Estimated by a model fitted to DFT

{"formula": "CuAl2 (101) [I4/mcm]/SrMg2Bi2 (10-11) [P-3m1]", "xc": "ML-r²SCAN+rVV10", "remark": "this method failed a lab check: work of separation", "work of separation [J/m²]": 0.9}
{"formula": "P21/m Nb2Se3(10-1) on P42/mnm SnO2(110)", "xc": "ML-r²SCAN+rVV10", "remark": "this method failed a lab check: work of separation", "work of separation [J/m²]": 0.6}
{"formula": "Tm (10-11) [P6_3/mmc]/Pt (100) [Fm-3m]", "xc": "ML-r²SCAN+rVV10", "work of separation [J/m²]": 5.7}
{"formula": "NbAs (001) [I4_1md]/MgAg (111) [Pm-3m]", "xc": "ML-r²SCAN+rVV10", "work of separation [J/m²]": 3}
{"formula": "P-3m1 PtSe2(0001) on P42/nmc ZrO2(101)", "xc": "ML-r²SCAN+rVV10", "remark": "this method failed a lab check: work of separation", "work of separation [J/m²]": 0.6}
{"formula": "P6/mmm ZrB2(11-20) on I4/mmm ZrH2(101)", "xc": "ML-r²SCAN+rVV10", "work of separation [J/m²]": 3.6}
{"formula": "LaPt2 (100) [Fd-3m]/PtIn2 (111) [Fm-3m]", "xc": "ML-r²SCAN+rVV10", "work of separation [J/m²]": 2}
{"formula": "Co2FeAl (100) [Fm-3m]/LaRh (010) [Cmcm]", "xc": "ML-r²SCAN+rVV10", "work of separation [J/m²]": 3.1}
{"formula": "ZrPtGe (001) [Pnma]/TiSi2 (021) [Cmcm]", "xc": "ML-r²SCAN+rVV10", "work of separation [J/m²]": 3.1}
{"formula": "Fm-3m PbF2(111) on R-3m NiCl2(0001)", "xc": "ML-r²SCAN+rVV10", "work of separation [J/m²]": 0.3}
{"formula": "P63/mmc Ti(10-11) on Fm-3m NaCl(100)", "xc": "ML-r²SCAN+rVV10", "remark": "this method failed a lab check: work of separation", "work of separation [J/m²]": 0.6}
{"formula": "NbRh3 (100) [Pm-3m]/Hf3Te2 (001) [I4/mmm]", "xc": "ML-r²SCAN+rVV10", "work of separation [J/m²]": 1.9}